ML-HSE06 with spin–orbit coupling gives MgSe/Hg0.125Cd0.6875Mg0.1875Se on GaP0.875Sb0.125(001) (remark: this method failed a lab check) a band offset VBM(MgSe) − VBM(Hg0.125Cd0.6875Mg0.1875Se) of -0.85 eV.
ML-r²SCAN gives glassy Zr0.49In0.27Fe0.24 (remark: a learned potential made the glass) a density (d) of 7.22 g/cc.
ML-r²SCAN with HSE06 band edges predicts that VB2 on InGaP2(110) (remark: this method failed a lab check) has an electron Schottky barrier of 0.69 eV.
ML-r²SCAN predicts that orthorhombic Al1 Au3 Hf2 (Cmmm, #65) has a predicted band gap Eg of 0.00 eV.
ML-r²SCAN+rVV10 gives Ta0.59Nb0.25Ge0.16O2.42 glass (remark: a learned potential made the glass) a density (d) of 6.08 g/cc.
ML-r²SCAN+rVV10 predicts that CsSbBr3F3 (Fdd2) has a formation energy of -1.82 eV/atom.
ML-r²SCAN with HSE06 band edges predicts that 3C-SiC(110) with a Ni3Ge overlayer (remark: this method failed a lab check) has an electron Schottky barrier of 0.65 eV.
an ML model of the study of a defect (r²SCAN, against HSE06's band edges, with one trapped carrier's self-interaction removed) gives La_Y in cubic Ca1 O4 Y2 (Fd-3m, #227) (remark: further charges may be stable) a defect formation enthalpy at mid-gap EF under the growth conditions most favourable to the defect of 0.45 eV.
ML-r²SCAN predicts that triclinic As6 Ca3 O21 Pt3 Si2 Ti1 (P-1, #2) has a formation energy of -2.07 eV/atom.
ML-r²SCAN predicts that InP(110) with a TiFe2Ga overlayer has an areal energy density of the interface of 0.53 J/m2.
ML-r²SCAN+U+rVV10 gives a rhombohedral Cl3 Co1(10-17) slab (R-3, #148) (from the bulk band edges) an ionisation energy of 8.14 eV.
ML-HSE06 predicts that Ca6MnTi3O14 (P4mm) has a predicted band gap Eg of 2.49 eV.
ML-r²SCAN+rVV10 predicts that a tetragonal Cd1 Ge1 Li2 S4(100) slab (I-4, #82) has a surface energy σ of 0.70 J/m2.
ML-r²SCAN gives an orthorhombic Co1 Ge1 Ir1 Re2(112) slab (Cmcm, #63) a workfunction of 4.89 eV.
ML-r²SCAN+rVV10 predicts that tetragonal B1 In1 Li2 S4 (I-4, #82) has a rigidity modulus of 24.5 GPa.
ML-r²SCAN gives orthorhombic Cu3 Hf1 Ti1 (Cmcm, #63) a Drude plasma frequency of 3.10 eV.